1. Ti3Te3Au2F30 in P2_1, #4, (1 0 -5) surface plane: an ML model of the study of adsorption in HSE06 (starting from r²SCAN's structures) E_ad of F using HSE06 2.5 eV
2. RhPd2In3Be4 in Amm2, #38, (0 0 1) surface plane: ML-RPBE RPBE-calculated adsorption energy E_ads for OH -0.5 eV